Surrogate-model predictions for materials that may not exist (not first-principles results):

Al(111)/1L SnSe2 junction
functional: ML-r²SCAN+rVV10 with HSE06 band edges
remark: this method failed a lab check
n-type Schottky barrier height: 0.4 eV

Ru(0001)/1L HfSe2 junction
functional: ML-r²SCAN+rVV10 with HSE06 band edges
remark: this method failed a lab check
n-type Schottky barrier height: 0.3 eV

Pb(100)/1L Bi2Se3 junction
functional: ML-r²SCAN+rVV10 with HSE06 band edges
remark: this method failed a lab check
n-type Schottky barrier height: -0.8 eV

monolayer PtTe2 on CoSi2(110)
functional: ML-r²SCAN+rVV10 with HSE06 band edges
remark: this method failed a lab check
n-type Schottky barrier height: 0.9 eV